Estimated by a model fitted to DFT

{"compound": "cubic Pt(111) on monoclinic V₂O₅(001)", "method": "estimated r²SCAN+rVV10", "remark": "this method failed a lab check: work of separation", "work of separation W_sep [J/m²]": 0.7}
{"compound": "trigonal CuScS₂(11-20) on tetragonal RbN₃(001)", "method": "estimated r²SCAN+rVV10", "work of separation W_sep [J/m²]": 0.8}
{"compound": "cubic Ag(111) on tetragonal Sn(110)", "method": "estimated r²SCAN+rVV10", "work of separation W_sep [J/m²]": 1.6}
{"compound": "cubic Cu(100) on tetragonal Cr₅B₃(112)", "method": "estimated r²SCAN+rVV10", "work of separation W_sep [J/m²]": 3.7}